Surrogate-model predictions

ML-predicted r2SCAN predicts that mobile interstitial Pd, q = 0 in HfO2 (monoclinic) has a migration energy of 2.34 eV.
estimated HSE06 predicts that Ni on Al's site next to a vacancy of O in alpha-Al2O3 has a pair binding energy at total charge +1 of 1.91 eV.
ML-predicted HSE06 gives substitutional Sc on the Si site in the first coordination shell of a vacancy on the Si sublattice in silicon a binding energy of the complex formed via Sc_Si(-1) + v_Si(0) → Sc_Si–v_Si(-1) of 2.26 eV.
ML-estimated r2SCAN gives the -2 state of substitutional S on the Si sublattice diffusing with a Si vacancy in 3C-SiC a diffusion barrier of 4.44 eV.
ML-r2SCAN gives the C interstitial, q = +4 in In2O3 in Ia-3 (bixbyite) a migration energy of 1.66 eV.
ML-estimated HSE06 predicts that P substituting for Zr next to the Sc-on-Zr substitution in baddeleyite (ZrO2) (remark: shallow levels aren't counted) has an energy of the +2/+1 transition above the valence band top of 0.28 eV.
estimated HSE06 predicts that Cu occupying one Hf site in the first coordination shell of Y substituting for Zr in Hf0.5Zr0.5O2 in hafnia's polar orthorhombic form, with Hf and Zr in alternate (001) planes (remark: shallow levels aren't counted) has a transition level above valence band (-2/-3) of 2 eV.
surrogate HSE06 predicts that the Se_Ge-V_Si pair in SiGe, ordered as zinc blende (the real alloy is random) has a pair binding energy for a Fermi level at the valence band's top of 1.51 eV.